# Predictions of a model fitted to DFT (not calculations)

With ML-r²SCAN, we obtain for Ga8GeB2 [C2/m] a ΔEf of 0.12 eV atom⁻¹.